Calculated results with some random noise added

compound; space group; case; functional; remark; result
monoclinic HfO2; -; Lu incorporated on the Hf sublattice adjacent to the F interstitial; approximate HSE06 hybrid DFT; "Lu_Hf–F_i(+1) can rearrange into a lower defect; the host may rearrange around Lu_Hf–F_i(+1); a lower state of Lu_Hf–F_i(+1) may be missing; Lu_Hf–F_i can rearrange into a lower defect; F_i(+1) can rearrange into a lower defect; F_i can rearrange into a lower defect"; complex binding energy (positive means attraction) for Lu_Hf⁰ + F_i⁺¹ → (Lu_Hf–F_i)⁺¹ 1.23 eV
HfZrO4; Pc; Al on Hf's site next to Al on Hf's site, an ordered alloy; approximate HSE06 hybrid DFT; the host may rearrange around Al_Hf–Al_Hf(0); complex binding energy (positive means attraction) for Al_Hf⁰ + Al_Hf⁰ → (Al_Hf–Al_Hf)⁰ 1.19 eV